Estimates, from a fitted model

For each compound: ML-estimated formation enthalpy per atom [eV per atom]; ML-estimated volume per atom [Å³]
SrSnF6: -3.28, 17.2
Ag11SnAsSe9: -0.19, 23
NH4Ga(CrO4)2: -1.51, 9.2
Sr2C: -0.01, 30
Cs2KErICl7: -2.09, 34
RbIF2: -1.95, 24
potassium tetrafluoroindate (space group P-6): -2.89, 15.1
Hf3Ni4 (space group R-3): -0.50, 15.2
dipotassium diselenide: -1.10, 35
copper diiodide: -0.23, 32
Bi2Se2As: -0.24, 27
Si3W (space group I4/mmm): -0.25, 13.6
copper trifluoride: -1.59, 11.4
In4S17: -0.36, 25
CdAl2Pd: -0.49, 16.7
H2AlC: -0.15, 9.4
PrAgF4: -3.25, 14.9
AgCl4Pr: -2.01, 25
Nb9PS25: -0.90, 22
MgNi: -0.15, 14.4
Cs3SbS3: -1.16, 37
trisodium yttrium hexafluoride: -3.58, 13.8
K2H4CdTe2O10: -1.37, 12.5
GeNi2: -0.31, 11.6
Li9Y2Sb5: -0.85, 21
Ir0.9Cr0.1O2: -0.97, 10.6
Cl6NaNdRb2: -2.43, 31
Zn4OF6 (space group P42/nmc): -2.47, 11.4
SrH4I2O2: -1.37, 18.1
CsSrEuBr5: -2.33, 39
SeFe2: -0.20, 14.7
ZnC4Cl6: -0.40, 22